Properties predicted by machine learning (not calculations)

compound & method & remark & interfacial work of separation [J/m^2] \\
\hline
gallium(010)/carbon(111) (diamond type) & ML-r2SCAN+rVV10 & this method failed a lab check & 0.82 \\